Estimated by a model fitted to DFT

[ML-predicted HSE06] ferroelectric orthorhombic HfO2, nearest-neighbor pair of an iron atom at an interstitial site and phosphorus substituting for oxygen: energy lowering upon pairing, P_O(-1) + Fe_i(0) → P_O–Fe_i(-1) = 0.53 eV
[ML-HSE06] corundum (Al2O3), Be at a site normally held by Al directly beside O at an interstitial site (remark: shallow levels aren't counted): ε(-1/-3) measured down from the conduction band edge = 3.3 eV
[ML-estimated HSE06] 3C-silicon carbide, vanadium substitutional on C neighboring a Cu interstitial (remark: shallow levels aren't counted): trap level E_t − E_v (+1/0) = 1.88 eV